ML estimates for real and hypothetical materials (not calculations):

When largely disordered HfNi/amorphous ZrO₂, with 4.5 interfacial O atoms per nm² is calculated with ML-r2SCAN meta-GGA (remark: a learned potential made the glass; this method failed a lab check), the eWF is 3.59 eV.

When ZnAl₂S₄ (111) on top of Ge₄As₂Te₇ (0001) is calculated with ML-r2SCAN+rVV10 with HSE06 band edges, the valence band offset ΔE_v (positive if lower in Ge₄As₂Te₇) is -1.00 eV.

When Ni(111) on TiSi2(010) (C49 structure) is calculated with ML-r2SCAN+rVV10 (remark: this method failed a lab check), the work of separation is 4.13 J m-2.

When BaFeO₃(0001) surface (P6₃/mmc, No. 194) is calculated with ML-r2SCAN+rVV10, the specific surface energy is 1.27 J m-2.

When LiBiS₃ (Cmcm, No. 63) is calculated with ML-r2SCAN+rVV10, the estimated band gap E_g is 0.53 eV.

We ran ML-r2SCAN meta-GGA on La₂Ir(211) surface (Fm-3m, No. 225) and found that its workfunction is 2.58 eV.

When CdZnTe₂ (112) [zincblende (110)] deposited on ZnGeO₃ (0001) is calculated with ML-r2SCAN+rVV10 (remark: this method failed a lab check), the work of separation is 0.47 J m-2.

When CrIn₂ (Fddd, No. 70) is calculated with ML-r2SCAN meta-GGA, the E_form is 0.08 eV atom⁻¹.

We ran ML-r2SCAN+D4 on Y₉ScAs₅AuO₂₅ (Cc, No. 9) and found that its static dielectric constant ε_0 is 14.1.

When NaSr₂BiO (P-1, No. 2) is calculated with ML-r2SCAN+rVV10 (remark: without LO-TO splitting), the ω_max(Γ) is 376 cm⁻¹.

We ran ML-r2SCAN meta-GGA on crystalline PtSrN2 on amorphous HfSiO4 (remark: a learned potential made the glass; this method failed a lab check) and found that its eWF is 4.07 eV.

We ran ML-r2SCAN+rVV10 on Fm-3m Pt(111) on P21/m HfSe3(101), fit 3 (remark: this method failed a lab check) and found that its work of separation is 1.70 J m-2.

When MgO (100) deposited on tetragonal ZrO₂ (001), coincidence cell 2 is calculated with ML-r2SCAN+rVV10 (remark: this method failed a lab check), the work of separation is 0.78 J m-2.

We ran ML-r2SCAN+rVV10 on amorphous SiInAlOx (Si:In:Al = 56:30:14) (remark: a learned potential made the glass) and found that its Young's modulus E is 80 GPa.

When CoBe₇S₈ (F-43m, No. 216) is calculated with ML-r2SCAN+rVV10, the E_form is -1.11 eV atom⁻¹.

When a film of Rh (001) on B-terminated Mo₂B (001) is calculated with ML-r2SCAN+rVV10 (remark: this method failed a lab check), the work of separation is 5.35 J m-2.

We ran an ML model of a learned potential on amorphous Si18Ge7S75 and found that its density is 1.81 g/cm³.

We ran ML-HSE06 + SOC on the In₀.₉₃₇₅Ga₀.₀₆₂₅P/In₀.₅Al₀.₅As interface, (001) orientation, at the in-plane lattice constant of In₀.₃₇₅Al₀.₆₂₅As (remark: this method failed a lab check) and found that its valence band offset ΔE_v (positive if lower in In₀.₅Al₀.₅As) is -0.19 eV.

When Ra₂AgO₂F (R-3m, No. 166) is calculated with ML-r2SCAN meta-GGA, the static dielectric constant ε_0 is 9.9.

When LiEr(TeO₃)₂(10-10) surface (P3, No. 143) is calculated with ML-r2SCAN+U, the specific surface energy is 0.51 J m-2.

When Ni₂(HPO₃)₃·4H₂O (P2₁, No. 4) is calculated with ML-r2SCAN meta-GGA, the valence-band hole effective mass is 15.3 m_e.

We ran ML-r2SCAN+rVV10 on SrGa₃SiAg₂Se₂S₆ (P-1, No. 2) and found that its m_e* is 0.38 m_e.

When Y₇Mg₃Zn₂BPd₄ (Fm-3m, No. 225) is calculated with ML-r2SCAN meta-GGA, the E_form is -0.55 eV atom⁻¹.

When C₁₂H₁₂CdI₂N₆(010) surface (P-1, No. 2) (from the bulk band edges) is calculated with ML-r2SCAN+rVV10, the IP is 5.64 eV.

When CsRbPdTeO₅ (P2₁/m, No. 11) is calculated with ML-r2SCAN meta-GGA, the estimated band gap E_g is 2.06 eV.

When Ni₃Sb₂ (C2/m, No. 12) is calculated with ML-r2SCAN meta-GGA, the plasma frequency is 4.38 eV.

We ran ML-r2SCAN+rVV10 on NiCoCrO4 (P41) and found that its estimated band gap E_g is 1.02 eV.

We ran ML-r2SCAN meta-GGA on TiW₈Mn (R-3m, No. 166) and found that its estimated band gap E_g is 0.00 eV.

We ran ML-r2SCAN meta-GGA on Lu₃Cu (Imm2, No. 44) and found that its bulk resistivity at room temperature is 70 uOhm cm.

We ran ML-r2SCAN+rVV10 on HfS₃(102) surface (P2₁/m, No. 11) and found that its specific surface energy is 0.43 J m-2.

We ran ML-r2SCAN+rVV10 on amorphous Si₄N₅H (mass density 2.729 g cm⁻³) (remark: a learned potential made the glass) and found that its Young's modulus E is 215 GPa.

We ran ML-r2SCAN+rVV10 on SrGaBi (Pnma, No. 62) and found that its E_form is -0.66 eV atom⁻¹.